{"compound": "NbMgOx glass (Nb:Mg = 72:28)", "method": "ML-r2SCAN+rVV10", "remark": "a learned potential made the glass", "volumetric mass density [g/cm3]": 4.32}
{"compound": "Na8PdPt3Cl24", "space_group": "Pm", "method": "ML-r2SCAN+rVV10", "bulk modulus B0 [GPa]": 18.6}
{"compound": "bilayer CdSO3(H2O)", "method": "ML-r2SCAN+rVV10", "remark": "this method failed a lab check", "interfacial work of separation [J/m^2]": 0.349}
{"compound": "Cr5Nb2W2O18", "space_group": "P-421m", "system": "O migration by the interstitial mechanism, charge: -2, path: the easiest", "method": "ML-HSE06 on a learned potential's paths", "migration energy [eV]": 0.97}